Crystal & Space group & System & Functional & Remark & Result \\
\hline
manganese gallium chromium oxide (Mn2GaCrO6) & P1, no. 1 & - & ML-r2SCAN+U & - & mh* 3.9 m_e \\
scandium gold sulfide (Sc3AuS) & Pnma, no. 62 & - & ML-r2SCAN & - & plasma energy ħω_p (r2SCAN) 1.99 eV \\
intermetallic Zr2NiPtSn2 & Pm, no. 6 & neutral vacant zirconium site, Zr-rich chemical potentials & ML-r2SCAN & - & E_f 4.60 eV \\
amorphous Ta67Sc33 oxide & - & - & ML-r2SCAN with HSE06's shift & a learned potential made the glass; this method failed a lab check & predicted optical band gap (Tauc) 4.79 eV \\
amorphous Si48Na22Al17Zn13 oxide & - & - & ML-r2SCAN & a learned potential made the glass & static dielectric constant ε0 6.13 \\
magnesium zinc oxide (Mg3Zn11O14) & P3, no. 143 & - & ML-r2SCAN & - & enthalpy of formation -1.90 eV/atom \\
Ba4AuSi22 & Ama2 & Si and Au on each other's sites, charge: 0 & ML-r2SCAN & - & close anti-site pair energy 0.83 eV \\
calcium hafnate/K0.5Ag0.5TaO3 heterojunction, coherently strained to (001)-oriented Sr0.5Pb0.5Zr0.25Ge0.75O3 & - & - & an ML model of a dielectric-dependent hybrid with spin–orbit coupling & this method failed a lab check & conduction band offset of K0.5Ag0.5TaO3 with respect to CaHfO3 -2.64 eV \\
Ba2Ir4ZnSb3 & P-4m2 & - & ML-r2SCAN & - & B0 113 GPa \\
intermetallic CaPt4In6 & I-42m, no. 121 & - & ML-r2SCAN & - & plasma frequency ωp 2.92 eV \\
aluminum titanium nitride (AlTi3N5) & Pbam, no. 55 & (001) facet & ML-r2SCAN & - & electron work function 4.79 eV \\
niobium dioxide & C2/m, no. 12 & (10-1) facet & ML-r2SCAN+rVV10 & - & surface formation energy 1.14 J/m2 \\
silver phosphide (AgP) & Pbca, no. 61 & - & ML-r2SCAN & - & mh* 0.40 m_e \\
intermetallic MgTiZn & P4/nmm, no. 129 & - & ML-r2SCAN & - & predicted bandgap energy 0.00 eV \\
titanium molybdenum tungsten selenide (Ti4MoW7Se24) & I4_1md, no. 109 & vacant titanium site, defect formation energy minimized over growth conditions & ML-r2SCAN+rVV10 with HSE06 band edges & further charges may be stable & formation energy for EF in the middle of the band gap 1.81 eV \\
cesium titanium niobium oxide (Cs2Ti2Nb5O10) & I4/mmm, no. 139 & - & ML-r2SCAN & - & B0 128 GPa \\
magnesium nickel arsenide (Mg2NiAs2) & P6_3/mmc, no. 194 & - & ML-r2SCAN & - & plasma frequency ωp 3.71 eV \\
Tl2GeS4 & P31m & - & ML-r2SCAN & - & mean κ_lat at 300 K with no phonon–isotope scattering (r2SCAN phonon BTE) 0.48 W/m·K \\
monolayer GeSe on Pd(100) & - & - & ML-r2SCAN+rVV10 with HSE06 band edges & this method failed a lab check & ΦBn 0.84 eV \\
copper (111) in contact with potassium bromide (001) (rock salt structure) & - & - & ML-r2SCAN+rVV10 with HSE06 band edges & - & ΦBn 2.43 eV \\
LaScO2Te & Cmcm, no. 63 & - & ML-HSE06 & - & predicted bandgap energy 2.00 eV \\
mercury zinc selenide (HgZn2Se3) & I-4m2, no. 119 & (110) facet, from the bulk band edges & ML-r2SCAN+rVV10 & - & ionization energy 5.69 eV \\
ML phosphorene/thallium (0001) interface & - & - & ML-r2SCAN+rVV10 with HSE06 band edges & this method failed a lab check & ΦBn 0.29 eV \\
SiAlTaOxNy glass (Si:Al:Ta = 42:29:29, O:N = 82:18) & - & - & an ML model of a learned potential & - & ρ_mass 4.21 g/cc \\